Rough figures, taken from calculations and perturbed at random.

The entry for the N–vacancy pair moving on the S sublattice in bulk 2H-MoS₂ (charge state -1, unpaired electrons: 2) records the approximate HSE06 highest transition-state energy among solute hops as 2.7 eV.
We report the approximate r2SCAN (0/-1) acceptor level above the valence band for Sc on Hf's site next to Sr on Hf's site in HfZrO4 (Pc, an ordered alloy) as about 0.1 eV.
At the approximate r2SCAN level, the segregation energy from bulk Si for the Si/Si₀.₇₅Ge₀.₂₅(001) heterostructure with S replacing an interfacial Ge or Si atom (areal density 1.66 × 10¹⁴ cm⁻²) (remark: the alloy is an ordered stand-in) is -0.06 eV.
Here the 3D migration barrier for W diffusing interstitially in tetragonal SrTiO₃ (charge state +6) (remark: In r2SCAN a form with the displaced host atom further from the guest, or the host further rearranged, lies up to 0.1 eV below the lowest compact form) is given by approximate r2SCAN as 4.46 eV.
The E_seg (relative to bulk Si₀.₇₅Ge₀.₂₅) for an interfacial As_Ge or As_Si defect in the Si₀.₇₅Ge₀.₂₅/Si(110) heterostructure (areal density 1.19 × 10¹⁴ cm⁻²) (remark: the alloy is an ordered stand-in), according to approximate HSE06, is about 0.0 eV.
Estimated migration barrier within the (0 0 1) plane for the Ca–vacancy pair moving on the Al sublattice in wurtzite AlN (charge state -4) (remark: The guest and the vacancy have formal charges of one sign, so they may repel, and be kept together only by the definition) (approximate HSE06): about 2.32 eV.
For the Ge-Ge pair (Ge_Al–Ge_Al) in wurtzite AlN, we find the approximate HSE06 metastable (0/-1) acceptor level above the valence band to be 5.3 eV.
For the Al-Sn pair (Al_Si–Sn_Si) in alpha-quartz SiO₂ (remark: some electrons of Al_Si–Sn_Si(-2) may be the host's own), the (-1/-2) double acceptor level below the conduction band expected from approximate HSE06 is about 0.36 eV.
The predicted highest transition-state energy among solute hops for the Cl–vacancy pair moving on the O sublattice in rutile GeO₂ (charge state +3) (remark: The guest and the vacancy have formal charges of one sign, so they may repel, and be kept together only by the definition), using approximate HSE06, is 0.3 eV.
What does approximate HSE06 give for the E_bind (> 0 is attractive) for Si_Hf⁰ + Hᵢ⁺¹ → (Si_Hf–Hᵢ)⁺¹ of the Si-H pair (Si_Hf–Hᵢ) in HfO₂ (Pca2₁)? about 0.82 eV.
Result for substitutional Sn on Ge or Si sites at the Ge/Si(110) interface (areal density 1.59 × 10¹⁴ cm⁻²), approximate r2SCAN level, segregation energy from bulk Ge: about 0.0 eV.
When Rh in the Au matrix (T = 550 K) is treated with approximate r2SCAN, the grain boundary segregation free energy is -0.24 eV.
Question: For a vertical In2Se3-oct/HfNCl heterostructure of monolayers, what is the conduction band lineup (In₂Se₃-oct measured from HfNCl) in approximate r²SCAN+rVV10 with HSE06 band edges? Answer: about -1.03 eV.
Approximate HSE06 E_bind (> 0 is attractive) for neutral pair from neutral constituents for the F-H pair (F_O–Hᵢ) in α-BeO: 4.86 eV.
When selenium occupying the antimony site at the boundary between the InAs layer and the underlying GaSb(001) (areal density 1.33 × 10¹⁴ cm⁻²) is treated with approximate HSE06, the impurity energy on the Sb sublattice in the first atomic plane of GaSb, referenced to the principal interfacial site is 0.0 eV.
The value we adopt for the approximate r²SCAN+rVV10 with HSE06 band edges conduction band lineup (SnO measured from CH) of SnO on CH is about -1.2 eV.
The approximate HSE06+SOC functional places the conduction band lineup (GaSb measured from In₀.₄₃₇₅Al₀.₃₇₅Ga₀.₁₈₇₅As₀.₈₇₅Sb₀.₁₂₅) for the junction between In₀.₄₃₇₅Al₀.₃₇₅Ga₀.₁₈₇₅As₀.₈₇₅Sb₀.₁₂₅ and GaSb (substrate: GaSb(110)) at about 0.99 eV.
In the approximate r2SCAN description of Al migration by the interstitial mechanism in Y2O3 (Ia-3, bixbyite, charge +1), the 3D migration barrier is about 0.68 eV.
